# Values estimated by a neural network (not simulated directly)

- KCeAuSe3 (Cmcm): ML-DFT-HSE06 estimated minimum vertical gap between the valence and conduction bands 1.56 eV